ML-r2SCAN meta-GGA predicts that Sc4OCl6 [P63mc] has a largest energy harvesting figure of merit e31,f²/ε of 0.10 GPa.
ML-r2SCAN meta-GGA gives La2ZnGeP4 [#121] a largest energy harvesting figure of merit e31,f²/ε of 2.09 GPa.
ML-r²SCAN+rVV10 and r²SCAN predicts that Ag2SiTeSe2 [#44] has a largest energy harvesting figure of merit e31,f²/ε of 0.73 GPa.
ML-r²SCAN+rVV10 and r²SCAN predicts that Ga4InAgTe8 [#5] has a largest energy harvesting figure of merit e31,f²/ε of 0.12 GPa.
ML-r2SCAN meta-GGA gives Ca2GeB2O7 [P-421m] a largest energy harvesting figure of merit e31,f²/ε of 0.18 GPa.
ML-r²SCAN+rVV10 and r²SCAN gives AlFeMgS3Se [#1] a largest energy harvesting figure of merit e31,f²/ε of 1.09 GPa.
ML-r2SCAN meta-GGA gives Y11Ta3O24 [P1] a largest energy harvesting figure of merit e31,f²/ε of 3.00 GPa.
ML-r2SCAN meta-GGA predicts that PuZn2SiN4 [#31] has a largest energy harvesting figure of merit e31,f²/ε of 5.73 GPa.